ML-r2SCAN+rVV10 gives La3Y4SeS6 (C2/m, monoclinic) an ε″ (interband, 3 eV) of 1.73.
ML-r2SCAN gives Y2MgSe3Al4 (P-4m2) a reflectivity (650 nm) of 52.5 %.
ML-r2SCAN predicts that Ti2CTe (P63/mmc) (remark: probably metallic, and in good metals electrons carry most of the heat) has a minimum phonon thermal conductivity of 1.31 W/m·K.
ML-r2SCAN+rVV10 shifted to the HSE06 gap predicts that PbInS2Cl (Cm, monoclinic) has a coefficient of direct absorption for 589 nm light of 0.0 per μm.
ML-r2SCAN+rVV10 gives Sc3AsSe6 (P1) a predicted minimum direct band gap of 1.36 eV.
ML-r2SCAN predicts that Ta2BBi (Cmcm) has an elastic constant C66 of 56.4 GPa.
ML-r2SCAN+rVV10 gives GeBi2Sb6Se9O4 (Cm, monoclinic) a formation energy with SOC of -0.60 eV per atom.
ML-r2SCAN predicts that ScMg2CSb (P4/mmm, tetragonal) has a ρλ product along the least favorable axis of 87 ×10⁻¹⁶ Ω m².